Surrogate-model predictions for known or invented materials

[ML-DFT-r2SCAN] CdPdPt2O6 (Cmmm): highest LO phonon frequency at Γ = 708 cm⁻¹
[ML-DFT-r2SCAN] CsNbO3 (cesium niobate) (P-1): F_vib(298 K) = 13 meV atom⁻¹
[ML-DFT-r2SCAN] MnZnAl4 (Pmmm): reflectivity at the dip = 62.8 %
[ML-DFT-r2SCAN] Ga3SnN (gallium tin nitride) (P-3m1): elastic constant C13 = 37 GPa
[ML-r2SCAN shifted to the HSE06 gap] K2IrH2F8 (P2_1/c): birefringence Δn at 589 nm = 0.050
[ML-DFT-r2SCAN] Sc-V-Ru compound Sc4VRu5 (C2/m): optical reflectivity R at 650 nm = 55.7 %
[ML-DFT-r2SCAN] CsHP2O6 (P-1): P-wave velocity V_P = 3.32 km s⁻¹
[ML-DFT-r2SCAN] Ca2PtCuNi6 (R-3m): optical reflectivity R at 550 nm = 58.9 %
[ML-r2SCAN with HSE06 band edges] Hf2N2Se (P6_3/mmc), Mn substituting for Hf (Mn_Hf) (remark: further charges may be stable): (0/1−) thermodynamic transition level below the conduction band edge = 1.30 eV
[ML-DFT-r2SCAN] SrAu2Si5 (strontium gold silicide) (Immm): N(E_F) = 0.276 per eV per atom
[ML-DFT-r2SCAN] Na2PaTaO6 (sodium protactinium tantalum oxide) (P4mm): energy of the next conduction band above the lowest one = 0.07 eV
[ML-DFT-r2SCAN] Sc-Ir-Ag compound Sc3IrAg2 (P-3m1): optical reflectivity R at 550 nm = 41.0 %
[ML-DFT-r2SCAN] Rb5GeS4(SH) (C2/m): electron–LO-phonon coupling constant α_e = 3.36
[ML-DFT-r2SCAN] LiHf4S8 (lithium hafnium sulfide) (C2/m): cell volume per atom = 22.0 Å^3/atom
[ML-DFT-r2SCAN] BiZnO(SbO4) (P3_1): atomization energy per atom = 4.05 eV atom⁻¹
[ML-r2SCAN+rVV10] InAs2Te4 (R-3m): optical reflectivity R at 450 nm = 71.2 %